Machine-learning estimates, not calculations

formula & space group & case & method & remark & result \\
\hline
HfO2 & Pca21 & N on O's site next to N on O's site & estimated HSE06 & shallow levels aren't counted & (4+/3+) thermodynamic transition level above the valence band edge 1.53 eV \\
ordered Hf0.5Zr0.5O2 & Pc & indium–nitrogen complex (In_Zr–N_O), an ordered alloy & ML-predicted HSE06 & shallow levels aren't counted & (2+/+) thermodynamic transition level above the valence band edge 1.95 eV \\
α-aluminum(III) oxide & - & gallium–lithium complex (Ga_Al–Li_Al) & ML-HSE06 & shallow levels aren't counted & (0/-) thermodynamic transition level above the valence band edge 1.19 eV \\
3C-carborundum & - & silver–sulfur complex (Ag_C–S_C) & ML-estimated HSE06 & shallow levels aren't counted & (3+/2+) thermodynamic transition level above the valence band edge 0.14 eV \\
β-Ga2O3 & C2/m & Nb on Ga's site next to a vacancy of Ga & ML-predicted HSE06 & shallow levels aren't counted & (-/2-) thermodynamic transition level above the valence band edge 4.05 eV \\
alpha-gallium mononitride & - & scandium–tantalum complex (Sc_Ga–Ta_Ga) & estimated HSE06 & shallow levels aren't counted & (+/0) thermodynamic transition level above the valence band edge 2.97 eV \\
low quartz (silicon(IV) oxide) & - & niobium–chromium complex (Nb_Si–Cr_i) & ML-predicted HSE06 & shallow levels aren't counted & (+/0) thermodynamic transition level above the valence band edge 4.54 eV \\
cubic yttrium sesquioxide & - & silicon–tungsten complex (Si_Y–W_Y) & surrogate HSE06 & shallow levels aren't counted & (3+/2+) thermodynamic transition level above the valence band edge 2.91 eV \\
cubic gallium monophosphide & - & carbon–silicon complex (C_P–Si_P) & surrogate HSE06 & shallow levels aren't counted & (0/2-) thermodynamic transition level above the valence band edge 0.25 eV \\
elemental silicon-I & - & strontium–lithium complex (Sr_Si–Li_i) & ML-estimated HSE06 & shallow levels aren't counted & (0/-) thermodynamic transition level above the valence band edge 0.66 eV \\
wurtzite BeO & P63mc & Mo on Be's site next to interstitial Fe & ML-predicted HSE06 & shallow levels aren't counted & (4+/3+) thermodynamic transition level above the valence band edge 2.32 eV \\
sinoite (disilicon dinitride oxide) & - & nitrogen–tin complex (N_O–Sn_Si) & estimated HSE06 & shallow levels aren't counted & (0/-) thermodynamic transition level above the valence band edge 2.1 eV \\